Surrogate-model predictions

{"compound": "rhombohedral ZnPdF6 (01-12) with a hexagonal ZnO (10-10) overlayer", "method": "ML-estimated r²SCAN+rVV10", "work of separation per unit area [J m-2]": 0.8}
{"compound": "rhombohedral KErTe2 (10-11) with a WC-type MoP (10-11) overlayer", "method": "ML-estimated r²SCAN+rVV10", "remark": "this method failed a lab check: work of separation", "work of separation per unit area [J m-2]": 0.9}
{"compound": "ZnF2 (100)–Ga (010) interface", "method": "ML-estimated r²SCAN+rVV10", "remark": "this method has passed no lab check, and failed one on pairs that react", "interface separation energy [J m-2]": 1}
{"compound": "I41/amd ScVO4(101) on Pnma SrHfO3(001)", "method": "ML-estimated r²SCAN+rVV10", "work of separation per unit area [J m-2]": 1.6}
{"compound": "hexagonal ZnO (0001)A with an orthorhombic IrSi (010) overlayer", "method": "ML-estimated r²SCAN+rVV10", "remark": "this method failed a lab check: work of separation", "work of separation per unit area [J m-2]": 2.8}
{"compound": "tetragonal Ba2PbO4 (001) with a tetragonal SrNb4O6 (001) overlayer", "method": "ML-estimated r²SCAN+rVV10", "remark": "this method failed a lab check: work of separation", "work of separation per unit area [J m-2]": 2.7}
{"compound": "tetragonal Ir3Si (101) with a TiSi2 (010) (Cmcm) overlayer", "method": "ML-estimated r²SCAN+rVV10", "work of separation per unit area [J m-2]": 4.9}
{"compound": "hexagonal Ta2AlC (0001) with a rhombohedral PtTe (0001) overlayer", "method": "ML-estimated r²SCAN+rVV10", "work of separation per unit area [J m-2]": 2.3}
{"compound": "tetragonal Ga2AsP (001) [zincblende (100)] with a cubic Laves phase PrPt2 (100) overlayer", "method": "ML-estimated r²SCAN+rVV10", "remark": "this method failed a lab check: work of separation", "work of separation per unit area [J m-2]": 2.8}
{"compound": "TiSi2 (001) (Fddd) with a monoclinic MoO2 (100) overlayer", "method": "ML-estimated r²SCAN+rVV10", "work of separation per unit area [J m-2]": 2.4}
{"compound": "rhombohedral NaInSe2 (10-14) with a cubic BaNbO3 (110) overlayer", "method": "ML-estimated r²SCAN+rVV10", "remark": "this method failed a lab check: work of separation", "work of separation per unit area [J m-2]": 0.7}
{"compound": "rhombohedral KPrS2 (10-14) with a cubic TiC (100) overlayer", "method": "ML-estimated r²SCAN+rVV10", "remark": "this method failed a lab check: work of separation", "work of separation per unit area [J m-2]": 0.7}
{"compound": "I4/mcm V5Si3(100) on Fm-3m NdSb(100)", "method": "ML-estimated r²SCAN+rVV10", "work of separation per unit area [J m-2]": 2.4}
{"compound": "cubic LaB6 (111) with a rock-salt ThSe (100) overlayer", "method": "ML-estimated r²SCAN+rVV10", "work of separation per unit area [J m-2]": 1.5}
{"compound": "F-43m AlAs(110) on Cmc21 Ca3Ti2O7(100)", "method": "ML-estimated r²SCAN+rVV10", "work of separation per unit area [J m-2]": 0.9}
{"compound": "Fm-3m Li2Te(111) on Fm-3m Mg2Sn(111)", "method": "ML-estimated r²SCAN+rVV10", "work of separation per unit area [J m-2]": 0.9}
{"compound": "cubic K2PtCl6 (100) with a monoclinic Nb2Se (001) overlayer", "method": "ML-estimated r²SCAN+rVV10", "remark": "this method failed a lab check: work of separation", "work of separation per unit area [J m-2]": 0.5}
{"compound": "Pm-3m MgAu(110) on R-3m PtCoO2(0001)", "method": "ML-estimated r²SCAN+rVV10", "work of separation per unit area [J m-2]": 4.2}
{"compound": "Im-3m Ta(110) on R-3m NaLuS2(0001)", "method": "ML-estimated r²SCAN+rVV10", "remark": "this method failed a lab check: work of separation", "work of separation per unit area [J m-2]": 0.4}
{"compound": "YTaO4 (010)–Ca (001) interface", "method": "ML-estimated r²SCAN+rVV10", "remark": "this method failed a lab check: a work of adhesion's change between two substrates", "interface separation energy [J m-2]": 1}
{"compound": "rhombohedral Y2C (0001) with a rhombohedral Bi4Se3 (0001) overlayer", "method": "ML-estimated r²SCAN+rVV10", "work of separation per unit area [J m-2]": 2.5}
{"compound": "trigonal BaMg2Sb2 (10-11) with a rhombohedral RbSmO2 (0001) overlayer", "method": "ML-estimated r²SCAN+rVV10", "work of separation per unit area [J m-2]": 0.2}
{"compound": "monoclinic NbSb2 (001) with a cubic PrB6 (111) overlayer", "method": "ML-estimated r²SCAN+rVV10", "work of separation per unit area [J m-2]": 2.2}
{"compound": "Fm-3m ThN(100) on R-3m Ge4As2Te7(0001)", "method": "ML-estimated r²SCAN+rVV10", "remark": "this method failed a lab check: work of separation", "work of separation per unit area [J m-2]": 1.6}
{"compound": "tetragonal Cu2S (101) with a tetragonal K2MgH4 (001) overlayer", "method": "ML-estimated r²SCAN+rVV10", "work of separation per unit area [J m-2]": 0.6}
{"compound": "tetragonal AlInP2 (100) [zincblende (110)] with an orthorhombic FeB (001) overlayer", "method": "ML-estimated r²SCAN+rVV10", "remark": "this method failed a lab check: work of separation", "work of separation per unit area [J m-2]": 1.9}
{"compound": "orthorhombic PtGeSe (010) with a tetragonal RbN3 (001) overlayer", "method": "ML-estimated r²SCAN+rVV10", "work of separation per unit area [J m-2]": 0.6}
{"compound": "Pm-3m CsPbCl3(100) on Fd-3m ZnGa2O4(100)", "method": "ML-estimated r²SCAN+rVV10", "work of separation per unit area [J m-2]": 1.1}
{"compound": "body-centered tetragonal In (110) with a cubic Nb3Ge (100) overlayer", "method": "ML-estimated r²SCAN+rVV10", "work of separation per unit area [J m-2]": 2.7}
{"compound": "monoclinic V2O5 (001) with a tetragonal FePt (101) overlayer", "method": "ML-estimated r²SCAN+rVV10", "remark": "this method failed a lab check: work of separation", "work of separation per unit area [J m-2]": 1.1}
{"compound": "cubic BaSnO3 (110) with a trigonal Ag2F (10-10) overlayer", "method": "ML-estimated r²SCAN+rVV10", "remark": "this method failed a lab check: work of separation", "work of separation per unit area [J m-2]": 1.7}
{"compound": "Pnnm CrB4(001) on Pnma SrCaSi(001)", "method": "ML-estimated r²SCAN+rVV10", "remark": "this method failed a lab check: work of separation", "work of separation per unit area [J m-2]": 2.2}